Estimates for ideal, clean interfaces

rhombohedral TlSbTe$_{2}$(0001)/hexagonal Si$_{3}$N$_{4}$(10$\bar{1}$0) was studied in ML-r2SCAN+rVV10, where its interface separation energy equals 0.56 J/m^2. cubic Ni$_{3}$Ge(100)/fcc Au(111) was studied in ML-r2SCAN+rVV10, where its interface separation energy equals 3.68 J/m^2. Within ML-r2SCAN+rVV10, cubic FeCo(110)/hexagonal Nb$_{3}$S$_{4}$(10$\bar{1}$0) is found to have an interface separation energy of 2.06 J/m^2. monoclinic MoO$_{2}$(010)/layered LiNbO$_{2}$(0001) was studied in ML-r2SCAN+rVV10 (remark: this method failed a lab check: work of separation), where its interface separation energy equals 1.21 J/m^2. Within ML-r2SCAN+rVV10, kagome CoSn(10$\bar{1}$0)/FeB-type ZrGe(110) is found to have an interface separation energy of 2.88 J/m^2. antiperovskite K$_{3}$OI(110)/hexagonal CdSe(11$\bar{2}$0) was studied in ML-r2SCAN+rVV10, where its interface separation energy equals 0.27 J/m^2. Within ML-r2SCAN+rVV10, trigonal GeO$_{2}$(10$\bar{1}$0)/c-BN(110) is found to have an interface separation energy of 1.58 J/m^2. Within ML-r2SCAN+rVV10, I4/mcm Hf2Si(001) on R-3m TlBiTe2(10-14) (remark: this method failed a lab check: work of separation) is found to have an interface separation energy of 2.52 J/m^2. cubic ZrN(100)/orthorhombic Nb$_{2}$C(100) was studied in ML-r2SCAN+rVV10, where its interface separation energy equals 3.35 J/m^2. In (101) on LaCrO₃ (110) was studied in ML-r2SCAN+rVV10 (remark: this method failed a lab check: work of separation), where its interface separation energy equals 0.99 J/m^2. Within ML-r2SCAN+rVV10, Ag(111) deposited on SrMoO$_{3}$(110) (remark: this method has passed no lab check, and failed one on pairs that react) is found to have a work of interfacial separation per unit area of 1.01 J/m^2. Within ML-r2SCAN+rVV10, tetragonal CrO$_{2}$(100)/cubic ScSb(100) is found to have an interface separation energy of 1.78 J/m^2.